Machine-learning estimates for real and hypothetical materials (not calculations).

With ML-r²SCAN+rVV10, we obtain for LiCrS₂ [#164] (absolute temperature 300 K) a median speed (heat carriers) of 3.48 km/s.